Machine-learning estimates, not calculations

NiB(111)/AlTi4N3(0001) interface by estimated r2SCAN+rVV10 → ideal work of separation (W_sep) 5.06 J/m^2
P4/mmm CuAu(110) on Pnma Sr3SiO(100) by estimated r2SCAN+rVV10 (remark: this method failed a lab check: work of separation) → ideal work of separation (W_sep) 1.69 J/m^2
SrHCl(001)/Rb2Se(111) interface by estimated r2SCAN+rVV10 → ideal work of separation (W_sep) 0.14 J/m^2
NaBiO3(0001)/GaF3(0001) interface by estimated r2SCAN+rVV10 → ideal work of separation (W_sep) 0.42 J/m^2
Hf3Al3C5(0001)/GaAs(100) interface by estimated r2SCAN+rVV10 (remark: this method failed a lab check: work of separation) → ideal work of separation (W_sep) 2.22 J/m^2
Cs(100)/SrMg2As2(10-11) interface by estimated r2SCAN+rVV10 (remark: this method failed a lab check: work of separation) → ideal work of separation (W_sep) 0.29 J/m^2
Co2B(101)/Cu(111) interface by estimated r2SCAN+rVV10 → ideal work of separation (W_sep) 3.47 J/m^2
Al(110)/BaSrTi2O6(100) [perovskite (110)] interface by estimated r2SCAN+rVV10 (remark: this method failed a lab check: work of separation) → ideal work of separation (W_sep) 1.7 J/m^2
K(110) bonded to VC(001) by estimated r2SCAN+rVV10 (remark: this method has passed no lab check, and failed one on pairs that react) → separation work 0.84 J/m^2
Bi(01-15)/rhombohedral Al2O3(01-12) interface by estimated r2SCAN+rVV10 (remark: this method failed a lab check: work of separation) → ideal work of separation (W_sep) 0.37 J/m^2
CaIn2P2(10-10)/LiI(100) interface by estimated r2SCAN+rVV10 → ideal work of separation (W_sep) 0.35 J/m^2
t-ZrO2(101)/Ga2S3(010) interface by estimated r2SCAN+rVV10 → ideal work of separation (W_sep) 0.56 J/m^2